Q: What does ML-hybrid DFT (HSE06) give for the (001) face of CoCaP2O7 (space group No. 14) (from the bulk band edges)?
A: The ionization energy is 8.04 eV.

Task: estimate the ML-DFT (r2SCAN) result for Be3Pd2Ir (space group No. 150).
Answer: formation energy per atom -0.59 eV per atom

Q: What does ML-r2SCAN+rVV10 give for non-crystalline As13Ge21Te66 (remark: a learned potential made the glass)?
A: The density is 5.35 g/cm3.

Q: What does ML-hybrid DFT (HSE06) give for Cu2SiO3 (space group No. 4)?
A: The estimated Eg is 2.30 eV.